the β-AlGaO3–β-Al1.25In0.25Sc0.5O3 heterointerface on β-Al2O3(001) was studied in an ML model of a dielectric-dependent hybrid + spin-orbit coupling (remark: this method failed a lab check), where its valence band offset (β-AlGaO3 relative to β-Al1.25In0.25Sc0.5O3) equals 0.03 eV. crystalline CuZn on amorphous Al2O3 was studied in ML-r2SCAN (remark: a learned potential made the glass; this method failed a lab check), where its EWF equals 4.25 eV. Within ML-HSE06 + spin-orbit coupling, the Al0.8125Ga0.1875As0.0625Sb0.9375–In0.4375Al0.5625Sb heterointerface on Zn0.125Cd0.875Se(001) (remark: this method failed a lab check) is found to have a valence band offset (Al0.8125Ga0.1875As0.0625Sb0.9375 relative to In0.4375Al0.5625Sb) of -0.27 eV. amorphous silicon calcium hafnium oxynitride (Si0.69Ca0.18Hf0.13O0.593N0.818) was studied in ML-r2SCAN+rVV10 (remark: a learned potential made the glass), where its Young's modulus E equals 142 GPa. A neutral Mg vacancy in LaMgGe2 [I41/amd] (Mg-rich) was studied in ML-r2SCAN, where its formation energy equals 1.04 eV. orthorhombic Mn2ZrO4 [Pbam, #55] was studied in ML-r2SCAN+U, where its electron effective mass equals 0.67 mₑ. A V_F center in monoclinic In(TeO3)F [P2_1/m, #11] (defect formation energy minimized over growth conditions) was studied in ML-r2SCAN with HSE06 band edges (remark: further charges may be stable), where its formation energy with the Fermi level at midgap equals 0.69 eV. a film of ZrZn2 on germanium (110) was studied in ML-r2SCAN, where its γ_int equals 0.27 J m⁻². Within ML-HSE06 + spin-orbit coupling, InAs0.5625P0.4375/In0.875Ga0.125As0.5P0.5 on AlAs0.8125Sb0.1875(001) (remark: this method failed a lab check) is found to have a valence band offset (InAs0.5625P0.4375 relative to In0.875Ga0.125As0.5P0.5) of 0.08 eV. a (11-2)-oriented monoclinic Mg2SO3 surface [P2_1/c, #14] (from the bulk band edges) was studied in ML-HSE06, where its ionisation energy equals 6.17 eV. Within ML-HSE06 + spin-orbit coupling, In0.1875Al0.625Ga0.1875As/Al0.5Ga0.5As0.6875Sb0.3125 on GaAs(001) (remark: this method failed a lab check) is found to have a conduction band offset (Al0.5Ga0.5As0.6875Sb0.3125 relative to In0.1875Al0.625Ga0.1875As) of 0.04 eV. Within ML-HSE06, BiZr2O2 [P-3m1] is found to have a predicted band gap Eg of 0.00 eV.